Surrogate-model predictions

Crystal, Method, Remark, Interfacial work of separation [J/m²]
Fe(110)/IrSi(011) (MnP type) interface, ML-r²SCAN+rVV10, "this method has passed no lab check, and failed one on pairs that react", 3.58
P3₁21 BaZnO₂(011̄2)/Imma Zn₂SnO₄(001) [spinel (100)] interface, ML-r²SCAN+rVV10, -, 1.89
P6₃/mmc VP(101̄0)/R3̄m PtCoO₂(112̄0) interface, ML-r²SCAN+rVV10, -, 2.7
P63/mmc Sc2O2S(0001) on Fm-3m SrO(100), ML-r²SCAN+rVV10, -, 0.66
Pt₃Sn(111)/Mo-terminated MoB₂(0001) (rhombohedral MoB₂ type) interface, ML-r²SCAN+rVV10, "this method has passed no lab check, and failed one on pairs that react", 4.15
Pm3̄m Ti₃AlC(111)/R3̄ CaPtF₆(011̄2) interface, ML-r²SCAN+rVV10, this method failed a lab check: work of separation, 4.8
Pm3̄m Pd₃Sn(110)/Pm3̄m NdCd(110) interface, ML-r²SCAN+rVV10, -, 3.54
P6₃/mmc Tl(101̄1)/F4̄3m AlSb(110) interface, ML-r²SCAN+rVV10, this method failed a lab check: work of separation, 0.65